Approximate values from a learned model for possibly hypothetical materials

ML-r²SCAN predicts that NbTa on amorphous ZrO2 with 7 O/nm² between them (remark: a learned potential made the glass) has a W_sep (unrelaxed) of 3.0 J m⁻².
ML-r²SCAN predicts that the amorphous Al2O3–crystalline NbReN2 interface, with 7 O/nm² at the interface (remark: a learned potential made the glass) has a W_sep (unrelaxed) of 3.2 J m⁻².
ML-r²SCAN gives the amorphous HfO2–NiCr interface (remark: a learned potential made the glass) a W_sep (unrelaxed) of 2.5 J m⁻².
ML-r²SCAN predicts that the amorphous ZrO2–crystalline Nb3Ru interface, with 4.5 O/nm² at the interface (remark: a learned potential made the glass) has a W_sep (unrelaxed) of 3.4 J m⁻².
ML-r²SCAN gives Ta3Si on amorphous ZrO2 (remark: a learned potential made the glass) a W_sep (unrelaxed) of 2.9 J m⁻².
ML-r²SCAN gives the amorphous ZrO2–crystalline AlBaC2 interface (remark: a learned potential made the glass) a W_sep (unrelaxed) of 2.6 J m⁻².
ML-r²SCAN predicts that crystalline W3YC4 on amorphous ZrO2 (remark: a learned potential made the glass) has a W_sep (unrelaxed) of 2.3 J m⁻².
ML-r²SCAN gives the amorphous HfO2–Ti3Hf interface, with 4.5 O/nm² at the interface (remark: a learned potential made the glass) a W_sep (unrelaxed) of 3.8 J m⁻².
ML-r²SCAN predicts that the amorphous SiO2–crystalline Ta3ScN4 interface (remark: a learned potential made the glass) has a W_sep (unrelaxed) of 0.8 J m⁻².
ML-r²SCAN predicts that the amorphous HfO2–crystalline Al3Ag interface (remark: a learned potential made the glass) has a W_sep (unrelaxed) of 2.0 J m⁻².
ML-r²SCAN gives the amorphous ZrO2–Si3Zr interface (remark: a learned potential made the glass) a W_sep (unrelaxed) of 1.8 J m⁻².
ML-r²SCAN predicts that the amorphous ZrO2–crystalline CuNi interface, with 2 O/nm² at the interface (remark: a learned potential made the glass) has a W_sep (unrelaxed) of 1.9 J m⁻².